Learned estimates of DFT results (not calculations).

When monoclinic Cs₂H₂As₂O₇ (No. 15) is calculated with ML-r2SCAN, the slope of E_g versus pressure is 86 meV/GPa.
We ran ML-r2SCAN+rVV10 on trigonal Ca₂NbIn₁₀S₁₇ (No. 164) and found that its slope of E_g versus pressure is 13 meV/GPa.
When tetragonal K₂MnV₂O₇ (No. 136) is calculated with ML-r2SCAN+rVV10, the slope of E_g versus pressure is -45 meV/GPa.
When triclinic C₁₂H₂₆I₂N₂O₄Ir (No. 2) is calculated with ML-r2SCAN+rVV10, the slope of E_g versus pressure is -18 meV/GPa.
We ran ML-r2SCAN on trigonal CaNbSbO₆ (No. 163) and found that its slope of E_g versus pressure is 10 meV/GPa.
When orthorhombic POF (No. 33) is calculated with ML-r2SCAN+rVV10, the slope of E_g versus pressure is -101 meV/GPa.
We ran ML-r2SCAN on Rb3Li2CuSbTe2 (P1) and found that its slope of E_g versus pressure is 72 meV/GPa.
We ran ML-r2SCAN+rVV10 on cubic InGa₇Sb₈ (No. 216) and found that its slope of E_g versus pressure is 112 meV/GPa.
We ran ML-r2SCAN on AuDyO3 (Cmmm) (remark: 4f levels left out) and found that its slope of E_g versus pressure is 8 meV/GPa.
We ran ML-r2SCAN+U on Co3MnO8 (P63mc) and found that its slope of E_g versus pressure is -3 meV/GPa.
We ran ML-r2SCAN on trigonal Ba₃CaSb₂O₉ (No. 164) and found that its slope of E_g versus pressure is 66 meV/GPa.
We ran ML-r2SCAN on Al3Ga3B2N8 (I-42m) and found that its slope of E_g versus pressure is 23 meV/GPa.
When monoclinic NaCeO₂ (No. 14) is calculated with ML-r2SCAN+U, the slope of E_g versus pressure is -8 meV/GPa.
We ran ML-r2SCAN+U on tetragonal NiPtTeO₆ (No. 102) and found that its slope of E_g versus pressure is 28 meV/GPa.
We ran ML-r2SCAN+U on orthorhombic Mo₂O(PO₄)₂ (No. 62) and found that its slope of E_g versus pressure is -1 meV/GPa.
When monoclinic Ca₃Hf₂TiN₆ (No. 12) is calculated with ML-r2SCAN, the slope of E_g versus pressure is -8 meV/GPa.